Task: estimate the ML-r2SCAN with HSE06 band edges result for chromium substituting for aluminum in Al3In4GaP8 in P63/m, hexagonal (remark: further charges may be stable).
Answer: (+/0) defect level above the top of the valence band 0.50 eV

Q: What does ML-HSE06 give for silicon substituting for aluminum in Al31BN32 in P-43m, cubic (remark: further charges may be stable)?
A: The (+/0) defect level above the top of the valence band is 4.34 eV.

Q: What does ML-HSE06 give for interstitial Si in TiSi31 in I-43m (remark: further charges may be stable)?
A: The (+/0) defect level above the top of the valence band is 0.65 eV.

Q: What does ML-DD-RSH-CAM give for a nitrogen interstitial in ErCN2 in R-3m, rhombohedral (remark: further charges may be stable; 4f levels left out)?
A: The (+/0) defect level above the top of the valence band is 1.51 eV.

Q: What does ML-DD-RSH-CAM give for zirconium substituting for lanthanum in La3Mo4O16F in P-1, triclinic (remark: further charges may be stable)?
A: The (+/0) defect level above the top of the valence band is 5.20 eV.

Task: estimate the ML-r2SCAN with HSE06 band edges result for a calcium interstitial in CaO in Fm-3m, cubic (remark: further charges may be stable).
Answer: (+/0) defect level above the top of the valence band 5.23 eV

Task: estimate the ML-r2SCAN with HSE06 band edges result for rhodium substituting for antimony in double perovskite Ba2ScSbO6 (remark: further charges may be stable).
Answer: (+/0) defect level above the top of the valence band 0.91 eV

Q: What does ML-HSE06 give for cadmium on the silver site in AgCdGaSe3 in Cm, monoclinic (remark: further charges may be stable)?
A: The (+/0) defect level above the top of the valence band is 0.82 eV.